Neural-network predictions for possibly hypothetical materials.

At the ML-r2SCAN+rVV10 level, Mg₂BeB₂C₃ [Amm2] shows an estimated bandgap energy of 0.3 eV.
At the ML-r²SCAN level, Co₁₂Ir₂₃Zn₁₃ intermetallic [P3m1] shows an estimated bandgap energy of 0.0 eV.
According to ML-r2SCAN+rVV10, C16H10CoN12 [P-421m] has an estimated bandgap energy of 1.6 eV.
At the ML-r²SCAN level, Y₂RuZn₂ intermetallic [Cm] shows an estimated bandgap energy of 0.0 eV.
According to ML-r²SCAN, Ti6Nb3Al2Cu [P-6m2] has an estimated bandgap energy of 0.0 eV.
According to ML-r²SCAN, ZnIn₂SiN₄ [P4̄2m] has an estimated bandgap energy of 1.0 eV.
According to ML-r2SCAN+rVV10, B30H30Br4O8 [P-1] has an estimated bandgap energy of 4.3 eV.
According to ML-r2SCAN+rVV10, AsSe₅ [Cmmm] has an estimated bandgap energy of 0.0 eV.
At the ML-r²SCAN level, zirconium cobalt phosphide (Zr₆Co₂₀P₁₃) [P6̄] shows an estimated bandgap energy of 0.0 eV.
According to ML-r2SCAN+rVV10, TlLaP₂O₆ [P2₁/c] has an estimated bandgap energy of 4.5 eV.
At the ML-r²SCAN level, Ra₂Ca₆La intermetallic [P6̄m2] shows an estimated bandgap energy of 0.0 eV.
At the ML-r²SCAN level, Ba₂SrLa₉ intermetallic [R3̄m] shows an estimated bandgap energy of 0.0 eV.
According to ML-r2SCAN+rVV10, C26H26N2O4 [P1] has an estimated bandgap energy of 3.3 eV.
At the ML-r²SCAN level, BaNi₄Au₈ intermetallic [I4/mmm] shows an estimated bandgap energy of 0.0 eV.
At the ML-r2SCAN+U level, barium iron chromium oxide (Ba₂FeCrO₅) [Cm] shows an estimated bandgap energy of 1.8 eV.
According to ML-r2SCAN+rVV10, Ca₂GdAlBi₅Sb [P2/m] has an estimated bandgap energy of 0.0 eV.